Approximate values from a learned model (not calculations):

trigonal TiCr₂O₈ (P3̄m1, no. 164) by ML-HSE06 => optical permittivity ε_opt 4.59
rhombohedral IrV₂C (R3m, no. 160) by ML-r2SCAN => plasma energy 4.58 eV